Q: What is the ML-estimated static dielectric constant of Gd3B0.2Bi0.8S3O3?
A: 27.

fwiw the ML-estimated static dielectric constant of Mg2Ta2O7 (C2/c, monoclinic) is 26.4

The ML-estimated static dielectric constant characteristic of YbRhO3 is 16.1.

C0.96O0.04 (ML-estimated low-frequency dielectric constant: 6.5)